orthorhombic Pb2Ga4SiO10 (Fdd2), Vac_Pb (q = 0) center, under lead-rich conditions by ML-r²SCAN → defect formation enthalpy ΔHf 5.78 eV
tetragonal Rb3MnF5 (I4/mcm), Vac_F (q = 0) center, under fluorine-rich conditions by ML-r2SCAN+U → defect formation enthalpy ΔHf 5.86 eV
orthorhombic ordered TaTe0.5S1.5 (Imm2), Vac_Ta (q = 0) center, under tantalum-rich conditions by ML-r²SCAN → defect formation enthalpy ΔHf 3.92 eV
MnFeTiO5 (Pnnm), neutral O vacancy, O-rich by ML-r2SCAN+U → defect formation enthalpy ΔHf 3.23 eV
monoclinic GaSbTe4 (C2/m), Vac_Te (q = 0) center, under tellurium-rich conditions by ML-r2SCAN+rVV10 → defect formation enthalpy ΔHf 0.42 eV
orthorhombic SrNi2GeSe4 (Fmm2), Vac_Se (q = 0) center, under selenium-rich conditions by ML-r²SCAN → defect formation enthalpy ΔHf 2.01 eV
orthorhombic Sr3AlAs3 (Cmce), Vac_Al (q = 0) center, under aluminum-rich conditions by ML-r2SCAN+rVV10 → defect formation enthalpy ΔHf 3.40 eV
NaSrRu2O8 (I-4), neutral O vacancy, O-rich by ML-r²SCAN → defect formation enthalpy ΔHf 1.09 eV